Estimated by a model fitted to DFT

estimated r2SCAN+rVV10 gives a film of NbP (101) on KNO3 (11-20) (remark: this method failed a lab check: work of separation) a work of separation (WoS) of 1 J/m².
estimated r2SCAN+rVV10 gives a film of NiTiO3 (10-11) on AlF3 (01-12) a work of separation (WoS) of 1.2 J/m².
estimated r2SCAN+rVV10 predicts that a film of ZnSnF6 (01-12) on cubic GaN (110) has a work of separation (WoS) of 0.9 J/m².
estimated r2SCAN+rVV10 gives a film of RuAl (110) on ErAs (100) a work of separation (WoS) of 2.4 J/m².
estimated r2SCAN+rVV10 gives I41/amd Sn(110) on Pnnm RuSb2(110) (remark: this method failed a lab check: work of separation) a work of separation (WoS) of 1.3 J/m².
estimated r2SCAN+rVV10 predicts that Fm-3m HfN(100) on Fm-3m Al(110) has a work of separation (WoS) of 1.7 J/m².
estimated r2SCAN+rVV10 gives Fm-3m TaN(100) on P63/mmc Mo2GaC(0001) a work of separation (WoS) of 4.2 J/m².
estimated r2SCAN+rVV10 predicts that a film of LuIr2 (110) on InSb (110) (remark: this method failed a lab check: work of separation) has a work of separation (WoS) of 2.6 J/m².